# Estimates from a network trained on simulations for real and hypothetical materials

Compound & Space group & Method & Imaginary part of the relative permittivity at 633 nm \\
\hline
L21 TiCo$_2$Si & - & ML-r2SCAN meta-GGA & 14 \\
FeWP & P-62m, No. 189 & ML-r2SCAN meta-GGA & 25 \\
Pt$_6$Ir$_2$Nd$_3$LaO$_{24}$ & Pmmm, No. 47 & ML-r2SCAN meta-GGA & 4 \\
In$_4$IrY & Cmcm, No. 63 & ML-r2SCAN meta-GGA & 24 \\
PdScSb & P-62m, No. 189 & ML-r2SCAN meta-GGA & 17 \\
GaMgCe & P-62m, No. 189 & ML-r2SCAN meta-GGA & 27 \\
TiRu2P3 & Pmn21 & ML-r²SCAN+rVV10 & 20 \\
Ir$_2$SnTh$_2$ & P4/mbm, No. 127 & ML-r2SCAN meta-GGA & 20 \\
Sn$_2$In$_2$Sr & I4/mmm, No. 139 & ML-r2SCAN meta-GGA & 26 \\
Zn4O & I4/m & ML-r2SCAN meta-GGA & 25 \\
In$_{15}$Mg$_3$Y$_4$La$_2$ & I4/mmm, No. 139 & ML-r2SCAN meta-GGA & 26 \\
NiRu5Si6 & Immm & ML-r2SCAN meta-GGA & 13 \\
Ni$_3$Cu$_2$InSc$_5$Y$_2$ & C2/m, No. 12 & ML-r2SCAN meta-GGA & 16 \\
Pt$_3$Co$_6$CsO$_{13}$ & Fm-3c, No. 226 & ML-r2SCAN meta-GGA & 4 \\
SnIn$_2$Sr & P4/mmm, No. 123 & ML-r2SCAN meta-GGA & 16 \\
SnSc$_5$Ge$_2$ & I4/mcm, No. 140 & ML-r2SCAN meta-GGA & 16 \\
Ga$_2$MnNb & P4/mmm, No. 123 & ML-r2SCAN meta-GGA & 19 \\
In$_2$Cu$_2$Sr & C2/m, No. 12 & ML-r2SCAN meta-GGA & 13 \\
Ga$_9$Pd$_2$ & Pc, No. 7 & ML-r2SCAN meta-GGA & 37 \\
Co2IrPd2Zn2 & C2/m & ML-r2SCAN meta-GGA & 25 \\
Sr3La3Ga4Ni8Ru4 & P-62m & ML-r2SCAN meta-GGA & 22 \\
Ca7La7Cr2GaNi12Pd7 & P63mc & ML-r2SCAN meta-GGA & 19 \\
Sc$_8$N$_5$ & R-3m, No. 166 & ML-r2SCAN meta-GGA & 7 \\
GdFeNi2 & Cm & ML-r2SCAN meta-GGA & 25 \\